4H-SiC(0001̄) covered by Pt₂Si / ML-r²SCAN / areal energy density of the interface: 1.35 J/m²
BeTe(110) covered by V₃Pd / ML-r²SCAN / areal energy density of the interface: 1.02 J/m²
4H-SiC(0001) covered by VSn₂ / ML-r²SCAN / areal energy density of the interface: 1.58 J/m²
SiGe(001) covered by Ti₃Sb / ML-r²SCAN / areal energy density of the interface: 0.15 J/m²
ZnO(101̄0) covered by NbRh / ML-r²SCAN / areal energy density of the interface: 0.28 J/m²
AlN(0001) covered by Nb₃Os / ML-r²SCAN / areal energy density of the interface: 2.47 J/m²
GaAs(110) covered by Cr₃Si / ML-r²SCAN / areal energy density of the interface: 2.12 J/m²
β-Ga₂O₃(2̄01) covered by Pd₃Pb / ML-r²SCAN / areal energy density of the interface: 1.42 J/m²
Si(001) covered by NiP, with Mg segregation / ML-r²SCAN / areal energy density of the interface: 0.89 J/m²
Zn on SiGe(001) / ML-r²SCAN / areal energy density of the interface: 0.78 J/m²
Si(111) covered by Pt₃Pb / ML-r²SCAN / areal energy density of the interface: -2.36 J/m²
F-terminated diamond(110) covered by VIr / ML-r²SCAN / areal energy density of the interface: -2.19 J/m²
GaN(101̄0) covered by Hf₅Si₃ / ML-r²SCAN / areal energy density of the interface: 0.65 J/m²
Hf2Ga3 on 6H-SiC(000-1) / ML-r²SCAN / areal energy density of the interface: 1.71 J/m²
GaAs(110) covered by PdTe / ML-r²SCAN / areal energy density of the interface: 0.61 J/m²
F-terminated diamond(110) covered by VPt₃ / ML-r²SCAN / areal energy density of the interface: -2.69 J/m²
NbIr on InGaAs2(110) / ML-r²SCAN / areal energy density of the interface: 0.94 J/m²
GaAs(110) covered by Zr₃Au / ML-r²SCAN / areal energy density of the interface: -0.46 J/m²
F-terminated diamond(001) covered by Ta₂Co / ML-r²SCAN / areal energy density of the interface: -1.41 J/m²
GaAs(001) covered by TiPdGe / ML-r²SCAN / areal energy density of the interface: 0.79 J/m²
Ti3Pd5 on CdTe(110) / ML-r²SCAN / areal energy density of the interface: 0.50 J/m²
Sc on ZnS(001) / ML-r²SCAN / areal energy density of the interface: -3.08 J/m²
NiAs on ZnO(0001) / ML-r²SCAN / areal energy density of the interface: 1.25 J/m²
CdS(101̄0) covered by CoSn₂ / ML-r²SCAN / areal energy density of the interface: 0.51 J/m²
AlN(0001) covered by CaAu₅ / ML-r²SCAN / areal energy density of the interface: 1.17 J/m²
ZnO(0001̄) covered by YGe / ML-r²SCAN / areal energy density of the interface: -4.88 J/m²
InAs(110) covered by V₃Sn / ML-r²SCAN / areal energy density of the interface: 0.69 J/m²
Hf2Au on InAs(001) / ML-r²SCAN / areal energy density of the interface: 0.15 J/m²
Si(111) covered by ScNiGa₂ / ML-r²SCAN / areal energy density of the interface: 0.53 J/m²
SiGe(110) covered by NiSi₂ / ML-r²SCAN / areal energy density of the interface: 0.92 J/m²
Si(111) covered by ZrH, with Te segregation / ML-r²SCAN / areal energy density of the interface: -0.07 J/m²
AlAs(001) covered by Pb / ML-r²SCAN / areal energy density of the interface: 0.72 J/m²